# Output of a DFT surrogate

1. InMnO4P (Pna2_1): ML-r2SCAN+U and HSE06 ε∞ 3.48
2. Al2CaO6Th (Pmn2_1): ML-DFT-HSE06 ε∞ 3.82
3. Cs5Ra2Hg3Sb3As2 (I4/mmm): ML-DFT-r2SCAN ion-clamped dielectric constant (r²SCAN) 7.86
4. SrTe(BO3)2 (R-3): ML-DFT-HSE06 ε∞ 3.54
5. CdCo4K2S4 (Ibam): ML-DFT-r2SCAN ε∞ 9.5
6. Bi2La2O10SnTi (P3_1): ML-DFT-HSE06 ε∞ 4.69
7. O5SbV (P2_1/c): ML-DFT-HSE06 ε∞ 4.37
8. Au6B12Ga3P17Sn2 (P2_1): ML-DFT-r2SCAN ε∞ 15.4
9. AlK2O12P3Sn (Cc): ML-PBE0 ε∞ 2.44
10. PuOF (P4/nmm): ML-r2SCAN and PBEsol+U ε∞ 4.60
11. P2F4Cl2Pt (P-1): ML-DFT-HSE06 ε∞ 2.84
12. Ca2O12SrY6 (P-6): ML-DFT-r2SCAN ε∞ 3.92
13. AsNb9O40Y10 (P2): ML-DFT-r2SCAN ion-clamped dielectric constant (r²SCAN) 4.56
14. Bi7ScGe6O24 (R3): ML-DFT-r2SCAN ion-clamped dielectric constant (r²SCAN) 4.43
15. Al14Bi3Hf7NaS40 (R3m): ML-DFT-r2SCAN ε∞ 6.29
16. In2Po4Zn (I-4): ML-DFT-r2SCAN ion-clamped dielectric constant (r²SCAN) 12.7